Machine-learning estimates (not simulated directly):

## Cu6InSn (space group #31)
ML-r2SCAN results
estimated band gap: 0.0 eV